A fitted model's guesses for possibly hypothetical materials:

[an ML model of a dielectric-dependent hybrid+SOC] NaTaO3/PbGeO3 on LSAT(001) (remark: this method failed a lab check): electron barrier from the first layer into the second = -2.35 eV